This document contains no calculations or measurements, only machine-learned estimates of what each named method would give. Some random noise has been added.

Note on Nb(110) on delafossite-type PtCoO2(01-12) with 13.8 atoms of S per square nanometre between them (remark: this method has passed no lab check, and failed one on pairs that react): interfacial work of separation (both surfaces relaxed, impurity retained by the one that binds it more strongly) with ML-predicted r2SCAN+rVV10 is about 0.8 J/m2.
If you need the interfacial work of separation for Mo(110) in contact with Mo-ended Mo2B(001) (CuAl2 structure) across an interface containing 1 ML of P (remark: not checked against measurements), ML-predicted r2SCAN gives 3.1 J/m².
When Pt(111)/andalusite-type Al2SiO5(001) with an amount of S equivalent to 1/3 ML between film and substrate (remark: not checked against measurements) is treated with ML-predicted r2SCAN, the work of separation after relaxation is 0.1 J/m².
For a system consisting of Au(001) deposited over H at a coverage of 1.17 ML on VB(111) (CrB structure) (remark: this method has passed no lab check, and failed one on pairs that react), the ML-predicted r2SCAN+rVV10 work of separation is about 1.31 J/m2.
In this work, the relaxed work of separation (impurity left on the energetically preferred surface) for the Ag(111)-on-Hf-ended HfB2(0001) (aluminium diboride structure) interface carrying a sheet density of 1.7e14 C atoms per cm² (remark: not checked against measurements) at the ML-predicted r2SCAN level is 2.93 J/m2.
When the In(101)/zircon-type HfSiO4(101) interface after the addition of Cl impurities at 1.1e15 cm⁻² (remark: this method failed a lab check: a work of adhesion's change between two substrates) is treated with ML-predicted r2SCAN+rVV10, the relaxed adhesion energy (work per area to split the interface, minimized over which surface keeps the impurity) is 0.8 J/m².
Here the relaxed separation energy per unit area for Nb(110) deposited over 1.2e15 atoms/cm² of Cl on HfO2(210) (polar orthorhombic hafnia structure) (remark: this method failed a lab check: a work of adhesion's change between two substrates) is given by ML-predicted r2SCAN+rVV10 as 0.89 J/m2.
